Approximate values from a learned model for real and hypothetical materials (not calculations):

Ta2C(0001) on top of Bi2Te3(0001); ML-r²SCAN+rVV10 with HSE06 band edges (remark: this method failed a lab check); n-type SBH -0.72 eV
Pd3Sn(110) on top of KSmS2(0001); ML-r²SCAN+rVV10 with HSE06 band edges (remark: this method failed a lab check; 4f levels left out); n-type SBH 1.84 eV
Sn(110) on top of InGaN2(010) [wurtzite (10-10)]; ML-r²SCAN+rVV10 with HSE06 band edges (remark: this method failed a lab check); n-type SBH 0.00 eV
MoP(10-11) on top of RbNdSe2(10-14); ML-r²SCAN+rVV10 with HSE06 band edges (remark: this method failed a lab check; 4f levels left out); n-type SBH 0.72 eV
Co2AlSi2(01-11) on top of cubic La2O3(110); ML-r²SCAN+rVV10 with HSE06 band edges (remark: this method failed a lab check); n-type SBH 1.48 eV
NbAs(101) on top of SrS(100); ML-r²SCAN+rVV10 with HSE06 band edges (remark: this method failed a lab check); n-type SBH 0.88 eV
SiTe2(10-10) on top of CdO(100), fit 2; ML-r²SCAN+rVV10 with HSE06 band edges (remark: this method failed a lab check); n-type SBH -0.16 eV
NbSb2(001) on top of rhombohedral Ga2O3(0001); ML-r²SCAN+rVV10 with HSE06 band edges (remark: this method failed a lab check); n-type SBH 0.62 eV
P63/mmc Co(0001) on P3221 SiO2(01-11); ML-r²SCAN+rVV10 with HSE06 band edges (remark: this method failed a lab check); n-type SBH 3.48 eV
P63/mmc Os(0001) on P42/nmc ZrO2(001), fit 3; ML-r²SCAN+rVV10 with HSE06 band edges (remark: this method failed a lab check); n-type SBH 1.68 eV
Fm-3m La(111) on P4/nmm BiOI(001); ML-r²SCAN+rVV10 with HSE06 band edges (remark: this method failed a lab check); n-type SBH -0.56 eV
Nb2Se3(10-1) on top of cubic C(100); ML-r²SCAN+rVV10 with HSE06 band edges (remark: this method failed a lab check); n-type SBH 4.06 eV
Ni3N(0001) on top of Ca2SnO4(010); ML-r²SCAN+rVV10 with HSE06 band edges (remark: this method failed a lab check); n-type SBH 1.28 eV
TiC(100) on top of PbCl2(100); ML-r²SCAN+rVV10 with HSE06 band edges (remark: this method failed a lab check); n-type SBH 1.46 eV
FePd(001) on top of ZnAl2Se4(100); ML-r²SCAN+rVV10 with HSE06 band edges (remark: this method failed a lab check); n-type SBH 1.86 eV
Pt2B(0001) on top of YScO3(100); ML-r²SCAN+rVV10 with HSE06 band edges (remark: this method failed a lab check); n-type SBH 3.07 eV
Fm-3m La(111) on P-4m2 AlGaAs2(100) [zincblende (110)]; ML-r²SCAN+rVV10 with HSE06 band edges (remark: this method failed a lab check); n-type SBH 0.76 eV
I4/mcm W5Si3(100) on R-3m NaInSe2(10-14); ML-r²SCAN+rVV10 with HSE06 band edges (remark: this method failed a lab check); n-type SBH 0.10 eV
Ni3N(11-21) on top of Sb2Se3(100), fit 2; ML-r²SCAN+rVV10 with HSE06 band edges (remark: this method failed a lab check); n-type SBH 0.59 eV
Pt5Se4(001) on top of SrHfO3(001); ML-r²SCAN+rVV10 with HSE06 band edges (remark: this method failed a lab check); n-type SBH 2.93 eV
Au(110) on top of YVO4(100); ML-r²SCAN+rVV10 with HSE06 band edges (remark: this method failed a lab check); n-type SBH 0.61 eV
Ag(111) on top of Ag2MoO4(110); ML-r²SCAN+rVV10 with HSE06 band edges (remark: this method failed a lab check); n-type SBH 1.74 eV
RuAl(110) on top of HfSe2(0001); ML-r²SCAN+rVV10 with HSE06 band edges (remark: this method failed a lab check); n-type SBH 0.19 eV
Hf(0001) on top of La2O2Te(103); ML-r²SCAN+rVV10 with HSE06 band edges (remark: this method failed a lab check); n-type SBH 0.64 eV
Im-3m Na(110) on Pm-3m BaZrO3(100); ML-r²SCAN+rVV10 with HSE06 band edges (remark: this method failed a lab check); n-type SBH 0.13 eV
P4/mcc TaTe4(100) on P-3m1 SrZn2P2(0001); ML-r²SCAN+rVV10 with HSE06 band edges (remark: this method failed a lab check); n-type SBH 1.34 eV
HfN(100) on top of YSF(10-10); ML-r²SCAN+rVV10 with HSE06 band edges (remark: this method failed a lab check); n-type SBH 0.22 eV
Cu(100) on top of CaF2(111); ML-r²SCAN+rVV10 with HSE06 band edges (remark: this method failed a lab check); n-type SBH 3.50 eV
Ta(110) on top of Bi2Te3(0001); ML-r²SCAN+rVV10 with HSE06 band edges (remark: this method failed a lab check); n-type SBH -0.62 eV
P4/mmm CuAu(101) on Fm-3m MgO(100); ML-r²SCAN+rVV10 with HSE06 band edges (remark: this method failed a lab check); n-type SBH 3.89 eV
ZrIr3(110) on top of CaI2(0001); ML-r²SCAN+rVV10 with HSE06 band edges (remark: this method failed a lab check); n-type SBH 1.18 eV
TaC(100) on top of Ag2SiS3(001); ML-r²SCAN+rVV10 with HSE06 band edges (remark: this method failed a lab check); n-type SBH 0.63 eV